crystal; method; remark; shift in threshold voltage [V]
stack with a mixed oxide of lanthanum (75%) and tellurium (25%) between amorphous SiO2 and amorphous HfO2; ML-r2SCAN meta-GGA; "a learned potential made the glass; this method failed a lab check; the HfO2 is largely crystalline"; -0.617